Machine-learning estimates, not calculations

Calculations on Fm-3m Cu(100) on Pbam Ti9Se2(010) with ML-estimated r²SCAN+rVV10 yield an interface separation energy of 2.62 J m⁻². With ML-estimated r²SCAN+rVV10, we obtain for cubic GaAs (110) on a tetragonal Pb2ZrTiO6 (110) [perovskite (100)] substrate an interface separation energy of 0.66 J m⁻². Calculations on cubic MgPd (100) on a rhombohedral CaCN2 (01-12) substrate with ML-estimated r²SCAN+rVV10 (remark: this method failed a lab check: work of separation) yield an interface separation energy of 0.82 J m⁻². With ML-estimated r²SCAN+rVV10, we obtain for C2/m Nb6C5(11-1) on Fm-3m Pt(110) an interface separation energy of 4.83 J m⁻². With ML-estimated r²SCAN+rVV10, we obtain for tetragonal TaTe4 (100) on a cubic InSb (110) substrate (remark: this method failed a lab check: work of separation) an interface separation energy of 0.39 J m⁻². Calculations on V(110) on TiB(210) (FeB structure) with ML-estimated r²SCAN+rVV10 (remark: this method has passed no lab check, and failed one on pairs that react) yield a work of interfacial separation per unit area of 4.79 J m⁻². Calculations on the MoC (10−11)–Ti (0001) interface with ML-estimated r²SCAN+rVV10 (remark: this method has passed no lab check, and failed one on pairs that react) yield a work of interfacial separation per unit area of 4.94 J m⁻². Calculations on orthorhombic LaScO3 (001) on a hexagonal MoS2 (0001) substrate with ML-estimated r²SCAN+rVV10 yield an interface separation energy of 0.44 J m⁻². With ML-estimated r²SCAN+rVV10, we obtain for hexagonal YSi2 (10-11) on a cubic Cu3TaS4 (110) substrate (remark: this method failed a lab check: work of separation) an interface separation energy of 0.91 J m⁻². Calculations on the PdSi (111)–Cu (001) interface with ML-estimated r²SCAN+rVV10 (remark: this method has passed no lab check, and failed one on pairs that react) yield a work of interfacial separation per unit area of 2.82 J m⁻². With ML-estimated r²SCAN+rVV10, we obtain for trigonal PdTe2 (0001) on a trigonal Li2CeP2 (0001) substrate (remark: this method failed a lab check: work of separation) an interface separation energy of 0.66 J m⁻². With ML-estimated r²SCAN+rVV10, we obtain for R-3m Ti5Al2C3(0001) on P6322 SrTa4O11(10-12) (remark: this method failed a lab check: work of separation) an interface separation energy of 2.97 J m⁻². With ML-estimated r²SCAN+rVV10, we obtain for Pm-3m PaIr3(110) on Fdd2 Ba3P4(010) (remark: this method failed a lab check: work of separation) an interface separation energy of 3.21 J m⁻². Calculations on cubic LaNi2 (100) on a tetragonal Mo5Ge3 (100) substrate with ML-estimated r²SCAN+rVV10 yield an interface separation energy of 2.56 J m⁻². Calculations on hexagonal ZrB2 (11-20) on a tetragonal ZrH2 (101) substrate with ML-estimated r²SCAN+rVV10 yield an interface separation energy of 3.64 J m⁻². Calculations on cubic Ni3Si (100) on a tetragonal BiOCl (001) substrate with ML-estimated r²SCAN+rVV10 (remark: this method failed a lab check: work of separation) yield an interface separation energy of 0.94 J m⁻². Calculations on cubic Ir3Ge7 (110) on a cubic TmMg (110) substrate with ML-estimated r²SCAN+rVV10 yield an interface separation energy of 3.1 J m⁻². With ML-estimated r²SCAN+rVV10, we obtain for tetragonal TiH2 (112) on a cubic MgPd (110) substrate an interface separation energy of 2.3 J m⁻². With ML-estimated r²SCAN+rVV10, we obtain for P-6m2 TaN(11-20) on P4/nmm PrOBr(001) (remark: this method failed a lab check: work of separation) an interface separation energy of 0.62 J m⁻². Calculations on monoclinic TaAs2 (20-1) on a hexagonal Ho (10-11) substrate with ML-estimated r²SCAN+rVV10 yield an interface separation energy of 3.25 J m⁻². Calculations on tetragonal Nb4O5 (100) on a hexagonal BeO (11-20) substrate with ML-estimated r²SCAN+rVV10 (remark: this method failed a lab check: work of separation) yield an interface separation energy of 1.34 J m⁻². With ML-estimated r²SCAN+rVV10, we obtain for Pm-3m ScPt(110) on F-43m CdTe(110) (remark: this method failed a lab check: work of separation) an interface separation energy of 1.32 J m⁻². With ML-estimated r²SCAN+rVV10, we obtain for P63/mmc AuSn(0001) on R-3c Cr2O3(0001) (remark: this method failed a lab check: work of separation) an interface separation energy of 1.41 J m⁻². Calculations on W (100) [Im-3m] on an orthorhombic V2B3 (111) substrate with ML-estimated r²SCAN+rVV10 yield an interface separation energy of 5.1 J m⁻². With ML-estimated r²SCAN+rVV10, we obtain for cubic TaN (100) on a cubic Ni (111) substrate an interface separation energy of 3.59 J m⁻². Calculations on rhombohedral RbTbS2 (10-14) on an orthorhombic LaScO3 (111) substrate with ML-estimated r²SCAN+rVV10 yield an interface separation energy of 1.13 J m⁻². With ML-estimated r²SCAN+rVV10, we obtain for hexagonal ScTe (10-10) on a trigonal La2O3 (0001) substrate (remark: this method failed a lab check: work of separation) an interface separation energy of 0.69 J m⁻². With ML-estimated r²SCAN+rVV10, we obtain for cubic YPt3 (111) on a tetragonal Pd4S (100) substrate an interface separation energy of 3.43 J m⁻². With ML-estimated r²SCAN+rVV10, we obtain for tetragonal ZnGeP2 (110) on a cubic MgO (100) substrate an interface separation energy of 0.38 J m⁻². Calculations on orthorhombic CuSe2 (101) on a cubic TmIn3 (100) substrate with ML-estimated r²SCAN+rVV10 yield an interface separation energy of 2.14 J m⁻². Calculations on Zn(0001) on OsO2(101) (rutile structure) with ML-estimated r²SCAN+rVV10 (remark: this method has passed no lab check, and failed one on pairs that react) yield a work of interfacial separation per unit area of 1.4 J m⁻². With ML-estimated r²SCAN+rVV10, we obtain for R-3c LaCuO3(11-20) on F-43m InAs(110) (remark: this method failed a lab check: work of separation) an interface separation energy of 1.5 J m⁻².